Estimated by a model fitted to DFT

- cubic yttrium(III) oxide in Ia-3, nearest-neighbor F_i–S_O pair: estimated DFT-HSE06 binding energy (positive if they attract) (S_O(+4) + F_i(-1) → S_O–F_i(+3)) 2.67 eV
- α-quartz SiO2 in P3221, C on Si's site next to Y on Si's site: estimated DFT-HSE06 binding energy (positive if they attract) (C_Si(+1) + Y_Si(+1) → C_Si–Y_Si(+2)) 0.99 eV
- β-Si3N4 in P63/m, In on Si's site next to interstitial O: ML-estimated DFT-HSE06 binding energy (positive if they attract) (In_Si(0) + O_i(+1) → In_Si–O_i(+1)) 0.79 eV
- zinc-blende GaP in F-43m, B on Ga's site next to Nb on Ga's site: ML-DFT-HSE06 binding energy (positive if they attract) (between neutral defects) 0.11 eV
- 4H-SiC in P6_3mc, manganese dopant on a carbon site neighboring a manganese dopant on a carbon site: ML-estimated DFT-HSE06 binding energy (positive if they attract) (Fermi level at the conduction band's bottom) 0.48 eV
- bixbyite indium sesquioxide, nearest-neighbor Zr_In–Be_In pair: ML-estimated DFT-HSE06 binding energy (positive if they attract) (Fermi level at the conduction band's bottom) 0.52 eV
- diamond cubic silicon, nearest-neighbor Co_i–C_Si pair: ML-estimated DFT-HSE06 binding energy (positive if they attract) (C_Si(0) + Co_i(+1) → C_Si–Co_i(+1)) -0.11 eV
- h-boron nitride in P6_3/mmc, nearest-neighbor V_B–F_N pair: estimated DFT-HSE06 binding energy (positive if they attract) (between neutral defects) 6.59 eV
- monoclinic HfO2 in P21/c, Hf on O's site next to La on Hf's site: estimated DFT-HSE06 binding energy (positive if they attract) (Hf_O(-2) + La_Hf(-1) → Hf_O–La_Hf(-3)) 0.15 eV
- monoclinic ordered Hf0.5Zr0.5O2 in Pc, nearest-neighbor Be_i–N_O pair, ordered alloy phase: estimated DFT-HSE06 binding energy (positive if they attract) (N_O(-1) + Be_i(+2) → N_O–Be_i(+1)) 1.03 eV
- 2H-molybdenum(IV) sulfide in P6_3/mmc, nearest-neighbor Sc_Mo–N_S pair: ML-estimated DFT-HSE06 binding energy (positive if they attract) (N_S(0) + Sc_Mo(-1) → N_S–Sc_Mo(-1)) 0.4 eV
- zinc-blende indium(III) phosphide in F-43m, nearest-neighbor Ga_P–As_In pair: estimated DFT-HSE06 binding energy (positive if they attract) (Fermi level at mid-gap) 1.69 eV